Estimated by a model fitted to DFT

Task: estimate the surrogate HSE06 result for the Al_Hf-Cu_i complex in monoclinic HfO2 (remark: shallow levels aren't counted).
Answer: position of the 0/-2 level above the VBM 5.15 eV

Q: What does surrogate HSE06 give for a complex of a single Sr atom replacing Zr and Se on the O sublattice at nearest-neighbour separation in monoclinic ZrO2?
A: The binding energy in the neutral charge state is 2.26 eV.

Task: estimate the surrogate HSE06 result for a chlorine atom occupying a silicon site next to a N_i interstitial in 4H-SiC (P63mc).
Answer: energy gain upon Cl_Si(-1) + N_i(-1) → Cl_Si–N_i(-2) 1.72 eV

Q: What does surrogate HSE06 give for Se on Si's site next to interstitial vanadium (V, which isn't a vacancy) in diamond cubic Si (Fd-3m)?
A: The E_bind (positive means attraction) for neutral pair from neutral constituents is 1.23 eV.

Q: What does ML-r2SCAN give for Zn_i [0] in α-Al2O3?
A: The migration enthalpy is 1.44 eV.